Output of a DFT surrogate for possibly hypothetical materials:

ML-r2SCAN+rVV10 gives amorphous Sr<sub>0.51</sub>Ba<sub>0.28</sub>Al<sub>0.21</sub>O<sub>x</sub> (remark: a learned potential made the glass) a formation energy per atom of -3.05 eV/atom.
ML-r2SCAN+rVV10 predicts that amorphous Ti68Hf18La14 oxide (remark: a learned potential made the glass) has a formation energy per atom of -3.49 eV/atom.
ML-r2SCAN+rVV10 gives amorphous Fe–In–Te–Se (20 at.% Fe, 11 at.% In, 61 at.% Te and 8 at.% Se) (remark: a learned potential made the glass) a formation energy per atom of -0.13 eV/atom.
ML-r2SCAN gives W–Ti glass (66 at.% W and 34 at.% Ti) (remark: a learned potential made the glass) a formation energy per atom of 0.27 eV/atom.
ML-r2SCAN+rVV10 predicts that amorphous Ag–As–Se (29 at.% Ag, 9 at.% As and 62 at.% Se) (remark: a learned potential made the glass) has a formation energy per atom of 0.01 eV/atom.
ML-r2SCAN+rVV10 predicts that amorphous B<sub>0.904</sub>N<sub>0.096</sub>:H (17 at.% H, mass density 2.446 g cm⁻³) (remark: a learned potential made the glass) has a formation energy per atom of 0.05 eV/atom.
ML-r2SCAN+rVV10 gives amorphous Ni51Ta27Zn22 oxide (remark: a learned potential made the glass) a formation energy per atom of -2.18 eV/atom.
ML-r2SCAN+rVV10 gives amorphous Sn–Ge–Se (3 at.% Sn, 26 at.% Ge and 71 at.% Se) (remark: a learned potential made the glass) a formation energy per atom of -0.17 eV/atom.
ML-r2SCAN predicts that amorphous N43P32Cu18Si7 (remark: a learned potential made the glass) has a formation energy per atom of -0.61 eV/atom.
ML-r2SCAN+rVV10 predicts that amorphous La<sub>0.55</sub>Zr<sub>0.42</sub>Te<sub>0.03</sub>O<sub>x</sub> (remark: a learned potential made the glass) has a formation energy per atom of -3.66 eV/atom.
ML-r2SCAN gives amorphous W64Te26Cr10 (remark: a learned potential made the glass) a formation energy per atom of 0.37 eV/atom.
ML-r2SCAN+rVV10 predicts that amorphous In<sub>0.73</sub>Si<sub>0.15</sub>Ti<sub>0.12</sub>O<sub>x</sub> (remark: a learned potential made the glass) has a formation energy per atom of -2.18 eV/atom.